Machine-learning estimates, not calculations

Crystal, Theory, Remark, W_sep [J/m^2]
rhombohedral PdCoO2(0001) on B2 YAg(110), estimated r2SCAN+rVV10, -, 5.1
Pm-3m RuAl(111) on P21/c Ba2TiO4(001), estimated r2SCAN+rVV10, this method failed a lab check: work of separation, 1.12
cubic HfN(100) on bcc Li(100), estimated r2SCAN+rVV10, -, 1.47
Fm-3m Rh2P(110) on P42/mnm MnF2(110), estimated r2SCAN+rVV10, this method failed a lab check: work of separation, 0.61
Pnma Ni2Si(001) on R-3 BaSnF6(10-10), estimated r2SCAN+rVV10, this method failed a lab check: work of separation, 0.46
orthorhombic Ca3VN3(010) on rhombohedral B(10-11), estimated r2SCAN+rVV10, -, 2.25
La(001) on C49-structured TiSi2(010), estimated r2SCAN+rVV10, "this method has passed no lab check, and failed one on pairs that react", 2.64
Cu3Au-type PaIr3(100) on cubic BaS(100), estimated r2SCAN+rVV10, this method failed a lab check: work of separation, 1.39
Ta(110) on MgF2(100) (rutile structure), estimated r2SCAN+rVV10, this method failed a lab check: a work of adhesion's change between two substrates, 0.72
Pm-3m Pd3Sn(100) on P-1 Nb2Se9(001), estimated r2SCAN+rVV10, this method failed a lab check: work of separation, 1.79
trigonal Ta2C(01-11) on orthorhombic GeS(100), estimated r2SCAN+rVV10, this method failed a lab check: work of separation, 1.63
tetragonal Ti4O5(100) on cubic ScAl3(100), estimated r2SCAN+rVV10, -, 2.14